Note: every value here is a machine-learned estimate of the named method's result; none was calculated or measured. Some random noise has been added.

For the binding energy (positive if they attract) (between neutral defects) for the complex formed by Sb on the Se site and interstitial H in zinc-blende ZnSe, the ML-predicted HSE06 hybrid DFT value is 2.74 eV.
With ML-predicted HSE06 hybrid DFT, the interstitial-to-cluster binding energy for the defect in diamond-cubic Ge (Fd-3m) made by adding one Au atom in an interstitial position to a vacancy whose nearest neighbours include four Al (remark: all defects neutral) is 4.0 eV.
ML-predicted r2SCAN meta-GGA predicts the minimum segregation energy (interface minus semiconductor interior, at the most favourable site) for Ga at a site normally held by Si at the interface that Si(110) forms with Ga (remark: an idealized interface) to be about -0.90 eV.
When the (Cr_La–W_La) defect complex in hexagonal lanthanum(III) oxide (P-3m1, trigonal) is treated with ML-predicted HSE06 hybrid DFT, the binding energy of the complex for neutral defects (energy released on pairing) is about 0.4 eV.
Result for an interstitial Cl atom at an interface site in the NbIr3/Ge(110) stack (remark: an idealized interface), ML-predicted r2SCAN meta-GGA level, segregation energy (energy change on moving the dopant from inside the semiconductor to its most stable interface site): -3.0 eV.
For the Li_Ge-Ag_Si associate in zinc-blende Si0.5Ge0.5 (F-43m, ordered alloy), ML-predicted HSE06 hybrid DFT gives the binding energy (positive if they attract) (between neutral defects) as 1.4 eV.
For a complex of C at an interstitial site and Mn at an interstitial site in tetragonal strontium titanate, the binding energy (positive if bound) for neutral defects expected from ML-predicted HSE06 hybrid DFT is 4.61 eV.
The ML-predicted r2SCAN meta-GGA value of the relaxed film-substrate work of separation for the Cu(001)/V2C(111) (ζ-Fe2N structure) stack with 1.0e15 C atoms per square centimetre between the layers (remark: not checked against measurements) is 1.8 J/m2.
ML-predicted r2SCAN meta-GGA predicts the interfacial segregation energy for a substitutional S atom at the plane of contact between ZrGe2 (C49) and Ge(100) (remark: an idealized interface) to be -2.90 eV.
Using ML-predicted HSE06 hybrid DFT, we find that the binding energy (positive if they attract) (between neutral defects) for sodium incorporated on the germanium sublattice neighboring copper incorporated on the silicon sublattice in zincblende Si₀.₅Ge₀.₅ (ordered alloy structure) is 1.7 eV.
